Estimated by a model fitted to DFT

At the surrogate HSE06 level, substitutional Fe on the Al site in the first coordination shell of Sb substituting for Al in α-Al2O3 shows a binding energy (attraction positive) for Fe_Al(-1) + Sb_Al(0) → Fe_Al–Sb_Al(-1) of 0.36 eV.
At the ML-estimated r2SCAN level, vanadium diffusing interstitially in zinc-blende GaP (F-43m, cubic) (2+ charge state) shows a migration barrier of 1.51 eV.
At the estimated HSE06 level, Fe on Ga's site next to interstitial vanadium (V, which isn't a vacancy) in beta-Ga2O3 (C2/m) (remark: shallow levels aren't counted) shows a transition level above valence band (+1/0) of 3.57 eV.
According to ML-estimated HSE06, Re occupying one Si site adjacent to Cu at an interstitial site in low quartz (SiO2) has a complex binding energy, Re_Si(-1) + Cu_i(-1) → Re_Si–Cu_i(-2) of 0.57 eV.
At the estimated HSE06 level, Sc on Zn's site next to a vacancy of Te in ZnTe (F-43m) shows a neutral-state association energy of 0.71 eV.
At the ML-hybrid DFT (HSE06) level, P on Si's site next to interstitial vanadium (V, which isn't a vacancy) in HfSiO4 (I41/amd) shows a complex binding energy (energy cost of separating the pair) for Fermi level at the conduction band minimum of 0.7 eV.
According to surrogate r2SCAN, the Li_C-V_C pair carrying total charge +1 in C (diamond-cubic) has a migration enthalpy of 6.59 eV.
At the estimated HSE06 level, a nearest-neighbor pair of a Ta atom occupying a Zn site and F substituting for O in zincite (ZnO) shows a binding energy at E_F = mid-gap of -1.55 eV.
At the ML-HSE06 level, the O interstitial immediately neighbouring As at a site normally held by O in monoclinic HfO2 (P21/c) shows a binding energy (positive if they attract) (As_O(+1) + O_i(0) → As_O–O_i(+1)) of 3.67 eV.
According to ML-r2SCAN, the -2 state of Au_Si with a neighbouring V_Si in SiC (P63mc) (4H) has a kinetic barrier to long-range diffusion of 3.43 eV.
According to ML-estimated HSE06, Mo in interstitial configuration carrying total charge +1 in zinc-blende GaSb has a rate-limiting migration barrier of 1.16 eV.
According to surrogate HSE06, a complex of Ta on the Mo sublattice and the Mg_Mo substitutional defect at nearest-neighbour separation in bulk 2H-MoS2 has a complex binding energy, Mg_Mo(0) + Ta_Mo(-1) → Mg_Mo–Ta_Mo(-1) of 0.25 eV.
According to surrogate HSE06, the nearest-neighbour pair of B at a site normally held by Ge and an extra Ni atom between lattice sites in zinc-blende SiGe (F-43m) (an ordered alloy) (remark: shallow levels aren't counted) has a 0/-1 ionization level above the VBM of 0.41 eV.
According to ML-predicted HSE06, a nearest-neighbor pair of an extra, interstitial Cu atom and interstitial Cu in cubic BN has an equilibrium binding energy at mid-gap of -0.25 eV.
At the ML-r2SCAN level, the +3 state of the Cr interstitial in Cu2O (cuprite) shows a migration barrier of 0.65 eV.
According to surrogate r2SCAN, Se interstitial in the 0 charge state in InGaZnO4 (ordered crystalline) has a hopping barrier for long-range diffusion of 0.65 eV.
At the ML-HSE06 level, the nearest-neighbour configuration of Hf occupying one Ti site and one Mg atom in place of a host Ti atom in rutile TiO2 shows a charge-neutral pair binding energy of 0.05 eV.
According to surrogate HSE06, calcium replacing a germanium atom paired with antimony in place of one germanium atom in quartz-type GeO2 has a binding energy (positive if they attract) (Fermi level at mid-gap) of 1.56 eV.
At the estimated HSE06 level, a complex of a Be_Zr substitution and Ga substituting for Zr in HfZrO4 (Pc) (an ordered alloy) (remark: shallow levels aren't counted) shows a +1/0 level relative to the VBM of 0.91 eV.
According to ML-predicted r2SCAN, Te_i [0] in BAs (F-43m) (zinc-blende) has a hopping barrier for long-range diffusion of 1.76 eV.
At the surrogate HSE06 level, substitutional Ag on the Si sublattice paired with a Cr_i interstitial in silicon shows a binding energy associated with Ag_Si(0) + Cr_i(+1) → Ag_Si–Cr_i(+1) of 1.03 eV.
According to ML-HSE06, a single As atom replacing In with one Se atom in place of a host P atom as its nearest neighbour in zinc-blende InP has a binding energy associated with As_In(+1) + Se_P(+1) → As_In–Se_P(+2) of -0.3 eV.
According to ML-predicted HSE06, the first-neighbour pair formed by substitutional Ag on the W site and Fe occupying one W site in bulk 2H-WSe2 (remark: shallow levels aren't counted) has a 0/-1 level relative to the VBM of 0.54 eV.
According to estimated HSE06, C at an interstitial site in the first coordination shell of Sb substituting for Sn in rutile SnO2 (remark: shallow levels aren't counted) has a +5/+3 ionization level above the VBM of 1.18 eV.
According to surrogate HSE06, a nearest-neighbor pair of a vacancy on the nitrogen site and a nitrogen vacancy in α-GaN (remark: shallow levels aren't counted) has an energy of the +2/+1 transition above the valence band top of 2.4 eV.
At the surrogate r2SCAN level, N in interstitial configuration [+3] in Y2O3 (bixbyite) shows a hopping barrier for long-range diffusion of 0.93 eV.
According to ML-predicted HSE06, Cl on O's site next to Nb on Zr's site in monoclinic ZrO2 has a reaction energy gain for Cl_O(-1) + Nb_Zr(-1) → Cl_O–Nb_Zr(-2) of 0.53 eV.
At the ML-estimated HSE06 level, the first-neighbour pair formed by one La atom in place of a host Ga atom and the C_As substitutional defect in In0.5Ga0.5As, with In and Ga in alternate (001) planes (the real alloy is mostly random) shows an energy released by the reaction C_As(-1) + La_Ga(0) → C_As–La_Ga(-1) of 0.39 eV.
At the ML-predicted HSE06 level, N on Al's site next to Si on Al's site in wurtzite AlN (remark: shallow levels aren't counted) shows a ε(+2/+1) above the valence band maximum of 1.68 eV.
At the ML-HSE06 level, the Cl_O-O_N pair in sinoite (Si2N2O) shows a stabilization energy of the pair in Cl_O(-1) + O_N(-1) → Cl_O–O_N(-2) of 0.42 eV.
According to ML-HSE06, one Ga atom in place of a host As atom with F on the As sublattice as its nearest neighbour in zinc-blende GaAs (remark: shallow levels aren't counted) has a transition level above valence band (0/-2) of 1.16 eV.
According to ML-predicted r2SCAN, Zn hopping via vacancies in Ag (Fm-3m) (fcc, on Ag's site, paired with a vacancy of Ag) has a migration enthalpy of 0.6 eV.